Machine-learning estimates, not calculations

film of Cu₃Au(111) on ditantalum boride (101) (CuAl2 structure) | estimated r²SCAN+rVV10 (remark: this method has passed no lab check, and failed one on pairs that react) | interfacial work of separation 3.98 J m⁻²